# Learned estimates of DFT results for possibly hypothetical materials

With ML-r²SCAN+U, we obtain for MgZn4CoO8 (space group P-1) an energy separation to the next conduction band of the same spin of 0.08 eV.